# Values estimated by a neural network for possibly hypothetical materials (not first-principles results)

At the ML-HSE06 with spin–orbit coupling level, an In₀.₃₇₅Ga₀.₆₂₅As₀.₇₅P₀.₂₅/In₀.₉₃₇₅Al₀.₀₆₂₅As₀.₁₈₇₅P₀.₈₁₂₅ heterostructure on a (001) Si₀.₅Ge₀.₅ substrate (remark: this method failed a lab check) shows a hole barrier from the first layer into the second of 0.22 eV.

At the ML-HSE06 with spin–orbit coupling level, In0.8125Ga0.1875As/In0.375Al0.5625Ga0.0625As on InAs0.375P0.625(001) (remark: this method failed a lab check) shows a hole barrier from the first layer into the second of 0.22 eV.

According to ML-HSE06 with spin–orbit coupling, a Zn₀.₀₆₂₅Cd₀.₇₅Mg₀.₁₈₇₅S/ZnMgS (Zn fraction 0.25) heterostructure on a (110) GaAs substrate (remark: this method failed a lab check) has a hole barrier from the first layer into the second of 0.60 eV.

According to ML-HSE06 with spin–orbit coupling, an InGaAs (In fraction 0.0625)/aluminum antimonide heterostructure on a (001) AlP substrate (remark: this method failed a lab check) has a hole barrier from the first layer into the second of -0.67 eV.

At the ML-HSE06 with spin–orbit coupling level, a cadmium sulfide/AlGaAs (Al fraction 0.9375) heterostructure on a (001) GaAs substrate (remark: this method failed a lab check) shows a hole barrier from the first layer into the second of -0.98 eV.

According to ML-HSE06 with spin–orbit coupling, an In₀.₁₈₇₅Ga₀.₈₁₂₅As₀.₆₂₅Sb₀.₃₇₅/In₀.₃₇₅Ga₀.₆₂₅As₀.₀₆₂₅Sb₀.₉₃₇₅ heterostructure on a (001) In₀.₁₂₅Al₀.₈₇₅Sb substrate (remark: this method failed a lab check) has a hole barrier from the first layer into the second of -0.07 eV.

At the ML-HSE06 with spin–orbit coupling level, a SiGe (Ge fraction 0.84375)/zinc selenide heterostructure on a (001) GaAs substrate (remark: this method failed a lab check) shows a hole barrier from the first layer into the second of 1.41 eV.

According to ML-HSE06 with spin–orbit coupling, GaSb/Hg0.5625Mg0.4375S on InP(001) (remark: this method failed a lab check) has a hole barrier from the first layer into the second of 1.91 eV.

According to ML-HSE06 with spin–orbit coupling, GaAs0.875P0.125/InP on In0.625Al0.375As(001) (remark: this method failed a lab check) has a hole barrier from the first layer into the second of 0.59 eV.

At the ML-HSE06 with spin–orbit coupling level, an InAlN (In fraction 0.1875)/InAlN (In fraction 0.3125) heterostructure on a (0001) GaN substrate (remark: this method failed a lab check) shows a hole barrier from the first layer into the second of -0.30 eV.

At the ML-HSE06 with spin–orbit coupling level, Al0.25Ga0.75As0.5P0.5/GaAs on GaAs(001) (remark: this method failed a lab check) shows a hole barrier from the first layer into the second of -0.30 eV.

At the ML-HSE06 with spin–orbit coupling level, a SnGe (Ge fraction 0.5)/SiGe (Ge fraction 0.65625) heterostructure on a (110) Ge substrate (remark: this method failed a lab check) shows a hole barrier from the first layer into the second of 0.66 eV.

According to ML-HSE06 with spin–orbit coupling, Al0.625Ga0.375P/Al0.875Ga0.125As on In0.375Ga0.625P(001) (remark: this method failed a lab check) has a hole barrier from the first layer into the second of -0.27 eV.

At the ML-HSE06 with spin–orbit coupling level, Hg0.125Mg0.875S0.5625Te0.4375/Al0.5625Ga0.4375As0.4375Sb0.5625 on InP(001) (remark: this method failed a lab check) shows a hole barrier from the first layer into the second of -1.11 eV.

At the ML-HSE06 with spin–orbit coupling level, an InAsP (P fraction 0.3125)/In₀.₆₂₅Al₀.₃₇₅As₀.₅Sb₀.₅ heterostructure on a (001) InP substrate (remark: this method failed a lab check) shows a hole barrier from the first layer into the second of -0.48 eV.

According to ML-HSE06 with spin–orbit coupling, an aluminum phosphide/In₀.₁₈₇₅Al₀.₃₇₅Ga₀.₄₃₇₅P heterostructure on a (110) Ge substrate (remark: this method failed a lab check) has a hole barrier from the first layer into the second of -0.32 eV.

According to ML-HSE06 with spin–orbit coupling, MgS0.4375Se0.5Te0.0625/Al0.625Ga0.375As0.5Sb0.5 on Zn0.0625Cd0.9375S(001) (remark: this method failed a lab check) has a hole barrier from the first layer into the second of -1.91 eV.

At the ML-HSE06 with spin–orbit coupling level, an In₀.₁₈₇₅Al₀.₇₅Ga₀.₀₆₂₅As/InAlAs (In fraction 0.3125) heterostructure on a (001) GaAs substrate (remark: this method failed a lab check) shows a hole barrier from the first layer into the second of -0.10 eV.

At the ML-HSE06 with spin–orbit coupling level, a GaPSb (Sb fraction 0.8125)/InAsSb (Sb fraction 0.5) heterostructure on a (110) InAs substrate (remark: this method failed a lab check) shows a hole barrier from the first layer into the second of 0.00 eV.

At the ML-HSE06 with spin–orbit coupling level, a gallium arsenide/HgCdS (Hg fraction 0.0625) heterostructure on a (001) InP substrate (remark: this method failed a lab check) shows a hole barrier from the first layer into the second of 1.42 eV.

According to ML-HSE06 with spin–orbit coupling, an InAlAs (In fraction 0.6875)/In₀.₇₅Al₀.₂₅As₀.₉₃₇₅Sb₀.₀₆₂₅ heterostructure on a (110) InAs₀.₅₆₂₅P₀.₄₃₇₅ substrate (remark: this method failed a lab check) has a hole barrier from the first layer into the second of -0.11 eV.

According to ML-HSE06 with spin–orbit coupling, an In₀.₅₆₂₅Al₀.₃₁₂₅Ga₀.₁₂₅P/In₀.₁₂₅Al₀.₈₁₂₅Ga₀.₀₆₂₅As₀.₆₈₇₅Sb₀.₃₁₂₅ heterostructure on a (110) GaSb substrate (remark: this method failed a lab check) has a hole barrier from the first layer into the second of -0.32 eV.

According to ML-HSE06 with spin–orbit coupling, GaSb/In0.4375Al0.5625As0.625Sb0.375 on InP0.9375Sb0.0625(110) (remark: this method failed a lab check) has a hole barrier from the first layer into the second of 0.69 eV.

According to ML-HSE06 with spin–orbit coupling, a Mg₀.₉₆₈₇₅Ge₀.₀₃₁₂₅/Si₀.₆₈₇₅Ge₀.₂₅Sn₀.₀₆₂₅ heterostructure on a (001) Ge substrate (remark: this method failed a lab check) has a hole barrier from the first layer into the second of -0.94 eV.

According to ML-HSE06 with spin–orbit coupling, Zn0.8125Cd0.1875Se0.3125Te0.6875/In0.625Ga0.375As0.375P0.625 on InAs0.9375P0.0625(001) (remark: this method failed a lab check) has a hole barrier from the first layer into the second of -0.18 eV.

At the ML-HSE06 with spin–orbit coupling level, a GaAsSb (Sb fraction 0.125)/In₀.₀₆₂₅Ga₀.₉₃₇₅As₀.₄₃₇₅P₀.₅₆₂₅ heterostructure on a (001) InP substrate (remark: this method failed a lab check) shows a hole barrier from the first layer into the second of 0.20 eV.

According to ML-HSE06 with spin–orbit coupling, an InAlN (In fraction 0.3125)/InAlN (In fraction 0.125) heterostructure on a (101̄0) GaN substrate (remark: this method failed a lab check) has a hole barrier from the first layer into the second of 0.31 eV.

At the ML-HSE06 with spin–orbit coupling level, an InGaAs (In fraction 0.4375)/Al₀.₅Ga₀.₅As₀.₃₁₂₅Sb₀.₆₈₇₅ heterostructure on a (001) CdTe substrate (remark: this method failed a lab check) shows a hole barrier from the first layer into the second of -0.03 eV.

At the ML-HSE06 with spin–orbit coupling level, an AlGaAs (Al fraction 0.3125)/aluminum arsenide heterostructure on a (110) InP substrate (remark: this method failed a lab check) shows a hole barrier from the first layer into the second of 0.39 eV.

At the ML-HSE06 with spin–orbit coupling level, an In₀.₅Ga₀.₅As₀.₁₂₅Sb₀.₈₇₅/GaAsSb (Sb fraction 0.875) heterostructure on a (110) GaSb substrate (remark: this method failed a lab check) shows a hole barrier from the first layer into the second of 0.13 eV.

According to ML-HSE06 with spin–orbit coupling, an InGaSb (In fraction 0.625)/AlPSb (Sb fraction 0.875) heterostructure on a (001) In₀.₃₇₅Ga₀.₆₂₅Sb substrate (remark: this method failed a lab check) has a hole barrier from the first layer into the second of 0.45 eV.

According to ML-HSE06 with spin–orbit coupling, an InGaSb (In fraction 0.5)/In₀.₄₃₇₅Al₀.₄₃₇₅Ga₀.₁₂₅Sb heterostructure on a (001) InAs substrate (remark: this method failed a lab check) has a hole barrier from the first layer into the second of 0.21 eV.